Approximate values from a learned model for materials that may not exist.

Na solute in Pd at 600 K | ML-r²SCAN | ΔG_seg (bulk → GB) -0.24 eV
NiOSi in P42/mmc | ML-r²SCAN | estimated E_gap 0.00 eV
Ba7Ru(BO3)6 in C2, nitrogen substituting for oxygen (N_O) | ML-DD-RSH-CAM (remark: further charges may be stable) | trap level Et − Ev (0/-) 3.16 eV
CaLa3Co in Pm-3m | ML-r²SCAN | intraband plasma frequency 3.15 eV
single-layer h-BN supported on CoSi2(110) | ML-r²SCAN+rVV10 | unrelaxed work of separation W_sep 0.32 J/m²
non-crystalline Ni0.92H0.08 (density 2.375 g/cm³) | ML-r²SCAN+rVV10 (remark: a learned potential made the glass) | per-atom formation energy 0.25 eV per atom
non-crystalline Se0.59As0.41 | ML-r²SCAN+rVV10 (remark: a learned potential made the glass) | mass density 4.41 g/cm^3
BaTeS3(011) in Pnma, from the bulk band edges | ML-r²SCAN+rVV10 | ionization energy 5.10 eV
TlSbSiO5 in I4cm | ML-HSE06+D3 | estimated E_gap 3.31 eV
Mg3Bi2O6 in I4/mmm | ML-r²SCAN | static relative permittivity 33.8
BeTe(110) contacted by V2B3 | ML-r²SCAN | γ_int 2.09 J/m²
BAs(001) contacted by CaGe | ML-r²SCAN | γ_int -0.16 J/m²
BaTeO4 in I41/a, evaluated at temperature T = 300 K | ML-r²SCAN | lattice thermal conductivity without isotope scattering 2.11 W m-1 K-1
GaSe in P-6m2, nitrogen substituting for selenium (N_Se) | ML-HSE (remark: further charges may be stable) | trap level Et − Ev (0/-) 0.21 eV
amorphous Sb81Sn19 oxide | ML-r²SCAN (remark: a learned potential made the glass) | static dielectric constant ε0 14.9
CeIn3 in Pnma | ML-r²SCAN | ρ(300 K) 61 μΩ·cm
BL GdTe3 | ML-r²SCAN+rVV10 (remark: this method failed a lab check) | reversible work of separation per unit interface area 0.374 J/m²
monolayer Bi2Se3 on Cu(110) | ML-r²SCAN+rVV10 | unrelaxed work of separation W_sep 1.64 J/m²
TiNi on Si(111), with segregated Mg | ML-r²SCAN with HSE06 band edges (remark: this method failed a lab check) | electron barrier height 0.34 eV
TiZnGa2(201) in P42/mmc | ML-r²SCAN | work function 4.27 eV
Cu3V2F12·12H2O in P-1 | ML-r²SCAN+U+rVV10 and HSE06 | static relative permittivity 5.58
non-crystalline S0.56Si0.34Ge0.1 | ML-r²SCAN+D3 (remark: a learned potential made the glass) | estimated electronic band gap ignoring tail states 2.37 eV
Pt3Hg2Se in I4/mmm | ML-r²SCAN | shear modulus 21.1 GPa
CaNiPd2 in Pm | ML-r²SCAN (remark: without LO-TO splitting) | highest-frequency Γ mode without LO–TO splitting 249 cm⁻¹
BeAl2S4 in I-4, chlorine substituting for sulfur (Cl_S) | ML-r²SCAN with HSE06 band edges (remark: further charges may be stable) | trap level Et − Ev (+/0) 3.48 eV
Mg4BeSi5F30 in R-3 | ML-r²SCAN, quasi-harmonic to first order | r²SCAN orientation-averaged coefficient of linear thermal expansion at 300 K 19.8 ppm/K
a-TmO1.29N0.14/Si3Ge gate stack | ML-r²SCAN with hybrid band edges (remark: a learned potential made the glass; this method failed a lab check; 4f levels left out) | conduction band discontinuity (Tm1O1.29N0.14 relative to Si3Ge) 1.80 eV
NbClBr3 in Immm, (121) surface | ML-r²SCAN+rVV10 | specific surface energy 0.17 J/m²
Lu2CoB6 in Pbam | ML-r²SCAN | ρ(300 K) 35.7 μΩ·cm
PdPt2Au2(010) in Pmmn | an ML model of the study of adsorption in HSE06 (starting from r²SCAN's structures) | chlorine adsorption energy calculated with the HSE06 hybrid functional -0.17 eV
P6/mmm SrAg5(0001) on Pm-3m LaAlO3(110) | ML-r²SCAN+rVV10 with HSE06 band edges (remark: this method failed a lab check) | electron barrier height 0.86 eV
Rb2Zn6In2Te5Se5 in C2 | ML-r²SCAN | ε∞ (r2SCAN) 6.38